Estimates, from a fitted model

# ML-estimated formation enthalpy [eV per atom]; ML-estimated thermal conductivity [W/m·K]
EuSi3: -0.44, 9.6
PrOF: -4.16, 4.90
CeS3 (Cmcm, #63): -1.63, 2.01
CaMgSnF8: -3.41, 2.71
MnHg2MoS6: -0.53, 0.93
RbLi6NbO6: -2.37, 1.75
Rb5Ti2H13: -0.32, 1.97
Ti2Au: -0.32, 28.7